| formula | symmetry | method | conduction-band effective mass [mₑ] |
|---|---|---|---|
| C₂₀H₁₂ClFO₂Te | No. 1 | ML-r2SCAN+rVV10 | 6.1 |
| GaBiAl2O6 | Imm2 | ML-r²SCAN | 0.60 |
| KNaYF₅ | No. 15 | ML-HSE06 with spin-orbit coupling where it matters, over all directions | 0.60 |
| CsEuW2O8 | C2/m | ML-r²SCAN | 34 |
| Pb(NH3)F4 | P-1 | ML-r2SCAN+rVV10 | 0.85 |
| Ba₂P₃O₁₀ | No. 29 | ML-r2SCAN+U | 21.1 |
| Na3NdBr6 | P42/ncm | ML-r2SCAN+rVV10 | 2.9 |
| Sr₃MgHfN₄ | No. 52 | ML-r2SCAN+rVV10 | 0.43 |
| K₆Na₃Bi₃As₂Se₁₂ | No. 166 | ML-r2SCAN+rVV10 | 0.32 |
| Ca₄Pa₂CdSe₁₀ | No. 12 | ML-r2SCAN+rVV10 | 12.0 |
| As₆H₄AgTcO₂ | No. 14 | ML-r2SCAN+rVV10 | 1.46 |
| CuBe₄AlO₆ | No. 166 | ML-r2SCAN+U | 0.78 |
| RbYAs₂O₇ | No. 14 | ML-r2SCAN+U | 0.55 |
| TlCaSCl | No. 160 | ML-r2SCAN+rVV10 | 0.88 |
| V3Co4O12 | P-4m2 | ML-r2SCAN+U | 5.4 |
| SrZnAl₄O₈ | No. 44 | ML-r²SCAN | 0.42 |